Estimated by a model fitted to DFT

Calculations on a tungsten-for-gallium substitution paired with interstitial copper in CuAu-type In0.5Ga0.5As (ordered alloy) with ML-hybrid DFT (HSE06) yield a binding energy E_b (energy released on pairing) for Fermi energy at mid-gap of -0.12 eV.

Calculations on a magnesium-for-titanium substitution paired with a silicon-for-titanium substitution in tetragonal SrTiO3 (No. 140) with surrogate hybrid DFT (HSE06) yield a binding energy E_b (energy released on pairing) for Fermi energy at the conduction band edge of 0.02 eV.

Calculations on P on Al's site next to Ti on Al's site in wurtzite AlN (P63mc) with ML-hybrid DFT (HSE06) yield a binding energy E_b (energy released on pairing) for P_Al^{-2} + Ti_Al^{0} -> (P_Al–Ti_Al)^{-2} of 1.01 eV.

With ML-predicted hybrid DFT (HSE06), we obtain for interstitial Co next to interstitial K in HfZrO4 (Pc) (an ordered alloy) a binding energy E_b (energy released on pairing) for neutral pair from neutral constituents of 0.83 eV.